Estimated by a model fitted to DFT

| compound | theory | remark | result |
|---|---|---|---|
| film of tetragonal CoPt (100) on orthorhombic YGe (010) | estimated r2SCAN+rVV10 | - | work of separation (WoS) 3.5 J/m² |
| P63/mmc MoS2(0001) on R-3 Y6WO12(11-20) | estimated r2SCAN+rVV10 | - | work of separation (WoS) 0.4 J/m² |
| film of hexagonal Mo2GaC (0001) on cubic C (100) | estimated r2SCAN+rVV10 | this method failed a lab check: work of separation | work of separation (WoS) 5.5 J/m² |
| P63/mmc Cd(0001) on Pm-3m PaIr3(100) | estimated r2SCAN+rVV10 | - | work of separation (WoS) 3 J/m² |
| film of hexagonal TaSi2 (10-10) on cubic AuZn (100) | estimated r2SCAN+rVV10 | - | work of separation (WoS) 2.7 J/m² |
| Pm-3m HfRu(110) on I4/mmm NbGa3(101) | estimated r2SCAN+rVV10 | - | work of separation (WoS) 3.8 J/m² |
| Pt3Sn(111) on Mo-ended SrMoO3(001) (cubic perovskite structure) | estimated r2SCAN+rVV10 | this method has passed no lab check, and failed one on pairs that react | interfacial cleavage energy 1.9 J/m² |
| film of fcc Ag (100) on rhombohedral Ca2AsI (10-14) | estimated r2SCAN+rVV10 | this method failed a lab check: work of separation | work of separation (WoS) 0.9 J/m² |
| film of tetragonal Pt3Ge (101) on bcc Nb (110) | estimated r2SCAN+rVV10 | - | work of separation (WoS) 4.7 J/m² |
| film of rhombohedral NaTmS2 (10-14) on orthorhombic Ag2SO4 (011) | estimated r2SCAN+rVV10 | - | work of separation (WoS) 1.1 J/m² |
| Fm-3m RbI(110) on Fd-3m Y2Ti2O7(110) | estimated r2SCAN+rVV10 | - | work of separation (WoS) 0.5 J/m² |
| film of orthorhombic Rh2O3 (010) on orthorhombic GdAlO3 (100) | estimated r2SCAN+rVV10 | - | work of separation (WoS) 3 J/m² |
| film of tetragonal FeNi (001) on rhombohedral Pd20Te7 (11-20) | estimated r2SCAN+rVV10 | - | work of separation (WoS) 3 J/m² |
| Pb (001)/MoB (112) | estimated r2SCAN+rVV10 | this method has passed no lab check, and failed one on pairs that react | interfacial cleavage energy 1.7 J/m² |
| film of cubic BaMoO3 (100) on cubic LaSn3 (110) | estimated r2SCAN+rVV10 | - | work of separation (WoS) 1.8 J/m² |
| film of tetragonal WSi2 (110) on body-centered tetragonal In (110) | estimated r2SCAN+rVV10 | - | work of separation (WoS) 1.8 J/m² |
| film of orthorhombic LaScO3 (001) on orthorhombic SrHfO3 (001) | estimated r2SCAN+rVV10 | - | work of separation (WoS) 3.4 J/m² |
| film of hexagonal YGa2 (0001) on cubic Fe (110) | estimated r2SCAN+rVV10 | - | work of separation (WoS) 3.3 J/m² |
| film of orthorhombic Ag3PS4 (100) on orthorhombic BaB2Se6 (001) | estimated r2SCAN+rVV10 | - | work of separation (WoS) 0.3 J/m² |
| film of orthorhombic Ag2SeO4 (011) on hexagonal MoSe2 (0001) | estimated r2SCAN+rVV10 | - | work of separation (WoS) 0.5 J/m² |
| film of tetragonal Nb5Te4 (110) on hexagonal SrIn2P2 (0001) | estimated r2SCAN+rVV10 | this method failed a lab check: work of separation | work of separation (WoS) 1 J/m² |
| film of cubic NbC (100) on tetragonal Mn2Au (103) | estimated r2SCAN+rVV10 | - | work of separation (WoS) 2.5 J/m² |
| Fm-3m Pb(111) on P6/mmm TaB2(10-12) | estimated r2SCAN+rVV10 | - | work of separation (WoS) 2.2 J/m² |
| In (101)/Si2N2O (110) | estimated r2SCAN+rVV10 | this method failed its lab check | interfacial cleavage energy 1.1 J/m² |